NiTi2Te6 [P-3m1]
functional: ML-DFT-r2SCAN
hyperbolic spectral bandwidth Δ(ħω): 0.000 eV